Surrogate-model predictions

The (Nᵢ–Se_O) defect complex in theta-Al₂O₃ was studied in ML-hybrid DFT (HSE06) (remark: shallow levels aren't counted), where its acceptor ionization energy (0/-) equals 3.12 eV.